# Neural-network predictions for real and hypothetical materials

Task: estimate the ML-r2SCAN meta-GGA result for trigonal Sr9Y6Ti3Pt4Rh8 in P3, no. 143.
Answer: interband ε_2 at 1.5 eV 19.8

Q: What does ML-r2SCAN meta-GGA give for TiAlIn2 in P4/mmm?
A: The interband ε_2 at 1.5 eV is 20.8.

Q: What does ML-r2SCAN meta-GGA give for rhombohedral MgN2Ni9 in R-3m, no. 166?
A: The interband ε_2 at 1.5 eV is 20.5.

Q: What does ML-r2SCAN meta-GGA give for tetragonal FePd2Si2 in I4/mmm, no. 139?
A: The interband ε_2 at 1.5 eV is 22.7.

Q: What does ML-r2SCAN meta-GGA give for orthorhombic Sm6Mn4Ga18Cu2Pd9 in Cccm, no. 66?
A: The interband ε_2 at 1.5 eV is 27.0.

Task: estimate the ML-r2SCAN meta-GGA result for YRhZn3 in P21/m.
Answer: interband ε_2 at 1.5 eV 26.6

Q: What does ML-r2SCAN meta-GGA give for cubic NbFeZnHg in F-43m, no. 216?
A: The interband ε_2 at 1.5 eV is 26.6.

Q: What does ML-r2SCAN meta-GGA give for rhombohedral Sr2YNb2Pd6Ru3 in R3, no. 146?
A: The interband ε_2 at 1.5 eV is 29.6.

Task: estimate the ML-r2SCAN meta-GGA result for La2Pd4AuP3 in P-4m2.
Answer: interband ε_2 at 1.5 eV 15.1

Task: estimate the ML-r2SCAN meta-GGA result for HfAl2Ru3 in P-3m1.
Answer: interband ε_2 at 1.5 eV 9.3

Q: What does ML-r2SCAN meta-GGA give for hexagonal MgIrAu in P-62m, no. 189?
A: The interband ε_2 at 1.5 eV is 27.0.

Task: estimate the ML-r2SCAN meta-GGA result for La6AgNiIn2 in I4mm.
Answer: interband ε_2 at 1.5 eV 25.3

Task: estimate the ML-r2SCAN meta-GGA result for tetragonal Sr2La4Co2CuIr3 in P4/mmm, no. 123.
Answer: interband ε_2 at 1.5 eV 22.4

Q: What does ML-r2SCAN meta-GGA give for orthorhombic Ti3Ru4As in Pmmm, no. 47?
A: The interband ε_2 at 1.5 eV is 23.7.

Task: estimate the ML-r2SCAN meta-GGA result for tetragonal La5PdGa4 in P4/mmm, no. 123.
Answer: interband ε_2 at 1.5 eV 32.7

Task: estimate the ML-r2SCAN meta-GGA result for monoclinic Sc4Ta4In3Cu4Ag in C2/m, no. 12.
Answer: interband ε_2 at 1.5 eV 26.7

Q: What does ML-r2SCAN meta-GGA give for tetragonal RuMnOSe in P4/nmm, no. 129?
A: The interband ε_2 at 1.5 eV is 9.9.

Task: estimate the ML-r2SCAN+rVV10 result for triclinic AlZr2Se6 in P1, no. 1.
Answer: interband ε_2 at 1.5 eV 3.18

Q: What does ML-r2SCAN meta-GGA give for hexagonal Hf3CS2 in P63/mmc, no. 194?
A: The interband ε_2 at 1.5 eV is 27.3.

Task: estimate the ML-r2SCAN meta-GGA result for tetragonal CaMg2Ga2 in P4/mbm, no. 127.
Answer: interband ε_2 at 1.5 eV 25.6

Q: What does ML-r2SCAN meta-GGA give for monoclinic Ba3Ga4Sn7 in C2/m, no. 12?
A: The interband ε_2 at 1.5 eV is 32.8.

Task: estimate the ML-r2SCAN meta-GGA result for Sc4ZnInAl2 in R-3m.
Answer: interband ε_2 at 1.5 eV 34.9

Task: estimate the ML-r2SCAN meta-GGA result for ThNb8VSi6B2 in Cmmm.
Answer: interband ε_2 at 1.5 eV 26.4

Q: What does ML-r2SCAN meta-GGA give for rhombohedral BaAu9In2 in R-3m, no. 166?
A: The interband ε_2 at 1.5 eV is 22.9.

Q: What does ML-r2SCAN meta-GGA give for rhombohedral AlTa4S8 in R3m, no. 160?
A: The interband ε_2 at 1.5 eV is 2.26.

Task: estimate the ML-r2SCAN+rVV10 result for trigonal Y2TeP4Pt4 in P3m1, no. 156.
Answer: interband ε_2 at 1.5 eV 15.2

Task: estimate the ML-r2SCAN meta-GGA result for cubic CrMnRhZn in F-43m, no. 216.
Answer: interband ε_2 at 1.5 eV 24.0

Q: What does ML-r2SCAN+rVV10 give for monoclinic K2ZrGeTe4 in P2/m, no. 10?
A: The interband ε_2 at 1.5 eV is 10.1.

Q: What does ML-r2SCAN meta-GGA give for tetragonal La2SrPt4Sb3 in P-4m2, no. 115?
A: The interband ε_2 at 1.5 eV is 15.1.

Task: estimate the ML-r2SCAN meta-GGA result for hexagonal Sc3Rh3CuIr2 in P-62m, no. 189.
Answer: interband ε_2 at 1.5 eV 31.0

Q: What does ML-r2SCAN meta-GGA give for monoclinic Zr6NbIr2 in C2/m, no. 12?
A: The interband ε_2 at 1.5 eV is 32.5.

Task: estimate the ML-r2SCAN meta-GGA result for cubic Zn4As2P in Fd-3m, no. 227.
Answer: interband ε_2 at 1.5 eV 6.21